Rough figures, taken from calculations and perturbed at random.

At the approximate HSE06 level, the binding energy of the complex for neutral defects (energy cost of separating the pair) for the (Vac<sub>S</sub> + C<sub>S</sub>) complex in 2H-tungsten(IV) sulfide (P6<sub>3</sub>/mmc, hexagonal) is 0.61 eV.
Estimated binding energy of the complex for neutral defects (energy cost of separating the pair) for the (N<sub>i</sub> + O<sub>C</sub>) complex in 4H-carborundum (remark: O_C–N_i(0) can rearrange into a lower defect; O_C–N_i can rearrange into a lower defect; N_i can rearrange into a lower defect) (approximate HSE06): 3.81 eV.
Evaluating the binding energy of the complex for neutral defects (energy cost of separating the pair) for the (Zr<sub>Al</sub> + C<sub>Al</sub>) complex in corundum (aluminum(III) oxide) (remark: C_Al–Zr_Al(0) has rearranged away from the named sites) with approximate HSE06 gives 3.15 eV.
If approximate HSE06 is used for the (Mg<sub>In</sub> + Cd<sub>In</sub>) complex in zinc-blende indium monophosphide (remark: the host may rearrange around Cd_In–Mg_In(0)), the resulting binding energy of the complex for neutral defects (energy cost of separating the pair) is about 0.7 eV.
Estimated binding energy of the complex for neutral defects (energy cost of separating the pair) for Be on Al's site next to Mg on Al's site in wurtzite AlN (P63mc) (approximate HSE06): about 0.57 eV.
The predicted binding energy of the complex for neutral defects (energy cost of separating the pair) for the (Hf<sub>Al</sub> + Ga<sub>Al</sub>) complex in θ-aluminum(III) oxide (C2/m, monoclinic), using approximate HSE06, is -0.2 eV.
The approximate HSE06 prediction for the binding energy of the complex for neutral defects (energy cost of separating the pair) of the (Vac<sub>Zr</sub> + P<sub>Si</sub>) complex in zircon-type ZrSiO<sub>4</sub> (remark: P_Si–v_Zr can rearrange into a lower defect; the host may rearrange around v_Zr(0)) is 5.1 eV.
The approximate HSE06 data give the binding energy of the complex for neutral defects (energy cost of separating the pair) for the (O<sub>N</sub> + C<sub>Si</sub>) complex in beta-trisilicon tetranitride (remark: the host may rearrange around O_N(0)) as 2.69 eV.
The predicted binding energy of the complex for neutral defects (energy cost of separating the pair) for the (Y<sub>Al</sub> + Li<sub>Al</sub>) complex in wurtzite aluminium nitride (P6<sub>3</sub>mc, hexagonal), using approximate HSE06, is about -0.08 eV.
With approximate HSE06, the binding energy of the complex for neutral defects (energy cost of separating the pair) for B on Si's site next to a vacancy of Si in zinc-blende SiGe (F-43m, an ordered alloy) (remark: B_Si–v_Si can rearrange into a lower defect; B_Si(-1) can rearrange into a lower defect) is about 1.3 eV.
The approximate HSE06 functional places the binding energy of the complex for neutral defects (energy cost of separating the pair) for Al on Hf's site next to Y on Hf's site in monoclinic HfO2 (P21/c) (remark: the host may rearrange around Al_Hf–Y_Hf(0)) at about 1.30 eV.
[approximate HSE06] The binding energy of the complex for neutral defects (energy cost of separating the pair) for the (Ge<sub>Si</sub> + Au<sub>Si</sub>) complex in diamond cubic elemental silicon (Fd-3m, cubic) is about -0.23 eV.
In this work, the binding energy of the complex for neutral defects (energy cost of separating the pair) for the (Si<sub>B</sub> + As<sub>B</sub>) complex in cubic boron monoarsenide at the approximate HSE06 level is about 0.36 eV.
Approximate HSE06 predicts the binding energy of the complex for neutral defects (energy cost of separating the pair) for the (Vac<sub>Zr</sub> + Ta<sub>Hf</sub>) complex in ordered Hf<sub>0.5</sub>Zr<sub>0.5</sub>O<sub>2</sub> (Pc, monoclinic, ordered arrangement of the alloy atoms) (remark: the host may rearrange around Ta_Hf–v_Zr(0); Ta_Hf–v_Zr can rearrange into a lower defect; v_Zr(0) can rearrange into a lower defect; the host may rearrange around v_Zr(0); v_Zr can rearrange into a lower defect) to be about 3.30 eV.
Approximate HSE06 puts the binding energy of the complex for neutral defects (energy cost of separating the pair) for Al on Si's site next to interstitial C in diamond cubic Si (Fd-3m) (remark: Al_Si–C_i can rearrange into a lower defect) at 1.2 eV.
As for the (N<sub>i</sub> + Nb<sub>Hf</sub>) complex in baddeleyite-type hafnium(IV) oxide (remark: Nb_Hf–N_i can rearrange into a lower defect; N_i can rearrange into a lower defect), the binding energy of the complex for neutral defects (energy cost of separating the pair) with approximate HSE06 comes out at about 1.9 eV.
In approximate HSE06, the binding energy of the complex for neutral defects (energy cost of separating the pair) associated with the (Mg<sub>Al</sub> + B<sub>Al</sub>) complex in 2H-aluminium nitride is about 0.8 eV.
The entry for the (La<sub>Zr</sub> + Ga<sub>Zr</sub>) complex in monoclinic zirconium(IV) oxide (remark: the host may rearrange around Ga_Zr–La_Zr(0)) records the approximate HSE06 binding energy of the complex for neutral defects (energy cost of separating the pair) as about 1.49 eV.
